Ir₂PdAl₈ [Immm, #71], (1 0 0) slab by ML-RPBE -> adsorption energy of O by RPBE -1.68 eV